A fitted model's guesses for known or invented materials:

With ML-r2SCAN, we obtain for HfMn₂Ga₃Pt₃ [P6₃/mmc] an ε2 at 1.25 eV excluding the intraband (Drude) term of 22.3. Calculations on a-Fe-B-Nb (9 at.% B and 5 at.% Nb, balance Fe) with ML-r2SCAN (remark: a learned potential made the glass) yield a mean bond length of 2.561 angstrom. With ML-r2SCAN, we obtain for Ni9SnTe2 [P321] an ε2 at 3 eV excluding the intraband (Drude) term of 9.2. Calculations on Cs4CdSb2Br12 [R-3m] with ML-HSE06 yield a predicted band gap including spin-orbit coupling of 2.53 eV. Calculations on MoGa₂ [P6/mmm] with ML-r2SCAN yield an energy of the lowest non-ferromagnetic order relative to the ferromagnetic state of -1 meV per magnetic atom. Calculations on Sc₅Ge₃(10-10) (P6₃/mcm)/titanium carbide (100) (Fm-3m), lattice match 2 with ML-r2SCAN+rVV10 yield a d_min (film–substrate) of 2.19 angstrom. With ML-r2SCAN+rVV10, we obtain for SrTiBi [P4/nmm] a cohesive energy per atom of 3.75 eV/atom. Calculations on Bi₂S₅ [P1] with ML-HSE06 yield a predicted minimum direct energy gap of 1.67 eV. With ML-r2SCAN, we obtain for La2Ni6SnP [R-3m] an ε2 at 1.5 eV excluding the intraband (Drude) term of 23.1. Calculations on Sc3Ni4Ge2Sn2 [Immm] with ML-r2SCAN yield a reflectance (λ = 650 nm) of 50.2 %. Calculations on AlIr₁₂PtW₄ [R-3m] with ML-r2SCAN yield a L* of 82.7. Calculations on AcGa₄NiIrW₈ [Pm] with ML-r2SCAN yield a 66 component of the elastic stiffness tensor in Voigt notation of 95.6 GPa. With ML-r2SCAN+rVV10, we obtain for the platinum(111)–TaN-ended ε-Fe2N-type ditantalum nitride (11−21) interface (remark: this method failed a lab check) a contact angle of 0 degrees. With ML-r2SCAN shifted to the HSE06 gap, we obtain for BaLa(PO₄)₂ [C2/m] an E_onset (direct absorption, α = 10/μm) of 1.58 eV. Calculations on Tl₃Ga₅O₁₂ [P2₁] with ML-r2SCAN yield an electron effective mass for density of states calculations of 0.202 mₑ. Calculations on TiVCa2Sb2 [Pm] with ML-r2SCAN yield a 11 component of the elastic stiffness tensor in Voigt notation of 95 GPa.